These notes report only estimates from a machine-learned model of what the named methods would give, not calculations or measurements. Some random noise has been added.

Turning to a zirconium–zirconium defect pair (Zr(Al)–Zrᵢ) in alpha-Al₂O₃, the surrogate HSE06 association energy (neutral defects, positive means attraction) amounts to about 0.3 eV.
For reference, the surrogate HSE06 binding energy (positive if they attract) (between neutral defects) for interstitial Au next to interstitial Hf in hexagonal La2O3 (P-3m1) is 3.8 eV.
In the case of a vacancy of Cd next to interstitial Al in zinc-blende CdTe (F-43m), the E_b (positive = bound) for neutral defects from surrogate HSE06 is 3.98 eV.
Here the binding energy (neutral pair from neutral constituents, isolated defects minus complex) for Bi replacing O complexed with C replacing Y in cubic yttria is given by surrogate HSE06 as 6.0 eV.
For reference, the surrogate HSE06 binding energy (positive if they attract) (between neutral defects) for a nickel–chlorine defect pair (Ni_{i}–Cl_{i}) in 2H-aluminum nitride is 3.9 eV.
Using surrogate HSE06, we find that the association energy (neutral defects, positive = bound) for a pair made of a Zr interstitial and a Ni interstitial in o-hafnium oxide (Pca2₁, No. 29) is 0.7 eV.
We consider Co on Si's site next to interstitial Pd in Si2N2O (Cmc21), for which the surrogate HSE06 binding energy (positive if they attract) (between neutral defects) is 5.4 eV.
For a system consisting of the Zn interstitial next to the Sc interstitial in zinc-blende InP, the surrogate HSE06 association energy for neutral defects (energy cost of separating the pair) is 0.6 eV.
Surrogate HSE06 | W on Ti's site next to interstitial Ag in tetragonal SrTiO3 (I4/mcm) | binding energy Eb (> 0 is attractive) for neutral pair from neutral constituents | 2.0 eV
Here the defect-defect binding energy for carbon occupying one W site and an adsorbed palladium atom side by side in monolayer WS2 (remark: all defects neutral) is given by surrogate HSE06 as 3.70 eV.
We report the surrogate HSE06 binding energy Eb (neutral defects, positive = bound) for the tellurium-hafnium pair (Te(O)–Hfᵢ) in monoclinic HfO₂ as 0.31 eV.
For a vacancy of Mo next to Bi on S's site in 2H-MoS2 (P63/mmc), the binding energy (energy cost of separating the pair) for neutral defects at the surrogate HSE06 level of theory is 1.8 eV.
Q: What is the surrogate HSE06 binding energy (energy cost of separating the pair) for neutral defects for the vacancy-Ta pair (V_O–Taᵢ) in quartz-type GeO₂? A: 1.43 eV.
As for the nearest-neighbour pair of the Sb_W substitutional defect and an extra iron atom on the monolayer in monolayer WS2, the association energy (energy released on pairing, with all species neutral) with surrogate HSE06 comes out at 3.92 eV.
The predicted binding energy (positive means attraction) for neutral defects for the (V_Sb–V_Sb) defect complex in GaSb (gallium(III) antimonide), using surrogate HSE06, is 1.0 eV.
The surrogate HSE06 result for the Eb (> 0 is attractive) for neutral defects of the (Zr_Si + V_O) complex in sinoite (Si2N2O) is about 0.5 eV.
